Estimated by a model fitted to DFT

{"formula": "Al-terminated Ti2AlC (0001) (211 MAX type) with an Y (0001) overlayer", "xc": "estimated r²SCAN+rVV10", "remark": "this method has passed no lab check, and failed one on pairs that react", "work of separation [J/m²]": 2.67}
{"formula": "Cr (100) [Im-3m]/ZrNi3 (10-10) [P63/mmc] interface", "xc": "estimated r²SCAN+rVV10", "work of separation [J/m²]": 3.77}
{"formula": "Mo (100) [Im-3m]/Ir3Si4 (100) [Pnma] interface", "xc": "estimated r²SCAN+rVV10", "work of separation [J/m²]": 5.05}
{"formula": "Nb2GaC (0001) [P63/mmc]/Pt3Te4 (0001) [R-3m] interface", "xc": "estimated r²SCAN+rVV10", "work of separation [J/m²]": 2.67}
{"formula": "Ca3BiN (110) [Pm-3m]/GaPO4 (10-12) [P3121] interface", "xc": "estimated r²SCAN+rVV10", "work of separation [J/m²]": 1.86}
{"formula": "RuO2 (100) [P42/mnm]/Au (100) [Fm-3m] interface", "xc": "estimated r²SCAN+rVV10", "work of separation [J/m²]": 1.03}
{"formula": "V3Ge (110) [Pm-3n]/Rb2S (110) [Fm-3m] interface", "xc": "estimated r²SCAN+rVV10", "remark": "this method failed a lab check: work of separation", "work of separation [J/m²]": 1.12}
{"formula": "P-3m1 ZrTe2(0001) on P63/mmc ScTe(10-10)", "xc": "estimated r²SCAN+rVV10", "work of separation [J/m²]": 0.26}
{"formula": "Sm (0001) [P63/mmc]/Cu2CdSiTe4 (001) [I-42m] interface", "xc": "estimated r²SCAN+rVV10", "remark": "this method failed a lab check: work of separation", "work of separation [J/m²]": 1.82}
{"formula": "P21 HfZrO4(10-2) [ferroelectric hafnia (210)] on P63/mmc CuAlO2(11-20)", "xc": "estimated r²SCAN+rVV10", "work of separation [J/m²]": 2.02}
{"formula": "TiRu (110) [Pm-3m]/TiW (111) [Fd-3m] [bcc (111)] interface", "xc": "estimated r²SCAN+rVV10", "work of separation [J/m²]": 4.35}
{"formula": "Hf2Si (101) [I4/mcm]/FeCo (110) [Pm-3m] interface", "xc": "estimated r²SCAN+rVV10", "work of separation [J/m²]": 3.7}
{"formula": "Ti5Si4 (001) [P41212]/Ba2HfS4 (001) [I4/mmm] interface", "xc": "estimated r²SCAN+rVV10", "remark": "this method failed a lab check: work of separation", "work of separation [J/m²]": 1.56}
{"formula": "Co (110) [Fm-3m]/MnPt (110) [P4/mmm] interface", "xc": "estimated r²SCAN+rVV10", "work of separation [J/m²]": 4}
{"formula": "Ti3B4 (001) [Immm]/ScVO4 (101) [I41/amd] interface", "xc": "estimated r²SCAN+rVV10", "remark": "this method failed a lab check: work of separation", "work of separation [J/m²]": 2.27}
{"formula": "PtSi (101) [Pnma]/WC (10-11) [P-6m2] interface", "xc": "estimated r²SCAN+rVV10", "work of separation [J/m²]": 3.4}